Estimated by a model fitted to DFT

[ML-predicted HSE06] antiferrodistortive SrTiO3, C occupying one Sr site as a nearest neighbour of one Ni atom in an interstitial position (remark: shallow levels aren't counted): (+3/+1) level measured from the valence band maximum = 2.16 eV
[ML-predicted HSE06] 3C-SiC, K at a site normally held by Si directly beside an interstitial K atom: binding energy (positive if they attract) (K_Si(0) + K_i(+1) → K_Si–K_i(+1)) = 0.74 eV
[estimated r2SCAN] tetragonal ZrO2, interstitial Ga atoms in the +3 charge state: hopping barrier for long-range diffusion = 1.98 eV
[ML-predicted HSE06] cubic GaAs, nearest-neighbour pair of the B_Ga substitutional defect and the P_Ga substitutional defect: binding energy (positive if they attract) (Fermi level at the conduction band's bottom) = 0.12 eV
[ML-predicted HSE06] monoclinic HfO2, one W atom in place of a host Hf atom next to an interstitial Ni atom (remark: shallow levels aren't counted): CBM-referenced depth of ε(-3/-4) = 0.05 eV
[surrogate HSE06] SiGe, ordered as zinc blende (the real alloy is random), single C atom replacing Si paired with the F_Ge substitutional defect at nearest-neighbour distance: energy released by the reaction C_Si(0) + F_Ge(+2) → C_Si–F_Ge(+2) = 0.91 eV
[surrogate HSE06] zinc-blende InP, C on the P site paired with a P vacancy carrying total charge +2: migration energy = 2.14 eV
[ML-predicted HSE06] rutile GeO2, Li_Ge-Li_Ge pair: association energy for Li_Ge(0) + Li_Ge(0) → Li_Ge–Li_Ge(0) = 2.39 eV
[surrogate HSE06] GaP in F-43m, selenium migration by the vacancy mechanism, zinc-blende, on P's site, paired with a vacancy of P, charge -2: migration barrier = 3.06 eV
[surrogate HSE06] zinc-blende ZnS, single Zn vacancy next to the N-on-S substitution (remark: shallow levels aren't counted): transition level above valence band (-2/-3) = 1.96 eV
[ML-HSE06] ZnTe in F-43m, first-neighbour pair formed by W at a site normally held by Zn and one Sr atom in place of a host Zn atom: binding energy (positive if they attract) (Fermi level at the conduction band's bottom) = 0.09 eV
[ML-HSE06] wurtzite AlN in P63mc, Ge-on-Al substitution in the first coordination shell of Cr at an interstitial site: binding energy in the neutral charge state = 1.37 eV
[ML-estimated HSE06] α-Al2O3 in R-3c, interstitial Na next to one N atom in an interstitial position (remark: shallow levels aren't counted): 0/-2 level relative to the VBM = 7.88 eV
[ML-HSE06] YOF, interstitial Br atom with charge -1, rhombohedral: kinetic barrier to long-range diffusion = 1.11 eV
[ML-estimated HSE06] germanium, Pt on Ge's site next to Sb on Ge's site: pair binding energy (Pt_Ge(-1) + Sb_Ge(+1) → Pt_Ge–Sb_Ge(0)) = 0.47 eV
[surrogate HSE06] crystalline InGaZnO4, with Ga and Zn ordered in rows, Mg at an In site next to an O atom occupying a Zn site: binding energy (positive if they attract) (Mg_In(0) + O_Zn(+2) → Mg_In–O_Zn(+2)) = 0.46 eV
[surrogate r2SCAN] TiSi2 in Fddd, C on the Si site paired with a Si vacancy, C54: activation energy for migration = 1.4 eV
[surrogate HSE06] rutile TiO2 in P42/mnm, Al occupying one Ti site paired with interstitial Mn at nearest-neighbour distance: binding energy (positive if they attract) (Al_Ti(-1) + Mn_i(0) → Al_Ti–Mn_i(-1)) = 0.24 eV
[surrogate HSE06] diamond cubic Si, Zn_Si-Cl_i pair: binding energy (positive if they attract) (Zn_Si(0) + Cl_i(+1) → Zn_Si–Cl_i(+1)) = 1.24 eV
[ML-predicted HSE06] bixbyite In2O3, In monovacancy adjacent to the Y_In substitutional defect: binding energy (Fermi level at the host's own trapped hole's level) = 0.37 eV
[surrogate HSE06] HfZrO4 in Pc, Y occupying one Hf site paired with the Ge-on-Hf substitution at nearest-neighbour distance, an ordered alloy: fixed-charge binding energy (q = +1) = 0.39 eV
[ML-predicted HSE06] zincite (ZnO), 1NN complex of substitutional Si on the Zn site with an interstitial Li atom: charge-conserving binding energy for Si_Zn(+2) + Li_i(+1) → Si_Zn–Li_i(+3) = -1.03 eV
[ML-HSE06] bixbyite Y2O3, Mg at a site normally held by Y paired with Se substituting for O at nearest-neighbour distance (remark: shallow levels aren't counted): position of the +4/+3 level above the VBM = 0.05 eV
[ML-HSE06] zinc-blende BAs, nearest-neighbor pair of a F interstitial and a N_As substitution: binding energy (positive if they attract) (N_As(0) + F_i(-1) → N_As–F_i(-1)) = 0.77 eV
[surrogate HSE06] bulk 2H-MoS2, magnesium replacing a molybdenum atom next to a titanium atom occupying a molybdenum site: stabilization energy of the pair in Mg_Mo(-1) + Ti_Mo(-1) → Mg_Mo–Ti_Mo(-2) = 0.31 eV
[estimated HSE06] HfSiO4 in I41/amd, Ru atom at an interstitial site in charge state +4, zircon-type: migration barrier = 1.47 eV
[surrogate HSE06] Si2N2O in Cmc21, vacant Si site as a nearest neighbour of one Be atom in place of a host Si atom: binding energy (positive if they attract) (between neutral defects) = 2.28 eV
[ML-estimated HSE06] monoclinic Ga2O3, Zr_Ga-Zr_Ga complex: fixed-charge binding energy for Zr_Ga(+1) + Zr_Ga(+1) → Zr_Ga–Zr_Ga(+2) = -0.31 eV
[ML-r2SCAN] ZrN in Fm-3m, Lu migration by the vacancy mechanism, rock-salt, on N's site, paired with a vacancy of N: hopping barrier for long-range diffusion = 3.92 eV
[ML-predicted HSE06] wurtzite GaN, Na occupying one Ga site and C on the Ga sublattice side by side: binding energy (positive if they attract) (Fermi level at the conduction band's bottom) = 1.67 eV
[ML-HSE06] zircon (ZrSiO4), Lu_Si-Cl_i pair (remark: shallow levels aren't counted): transition level above valence band (+1/0) = 0.97 eV
[ML-estimated HSE06] bulk 2H-WS2, Zn_W substitution beside a Re_W substitution (remark: shallow levels aren't counted): transition level for -1/-2 relative to the VBM = 0.99 eV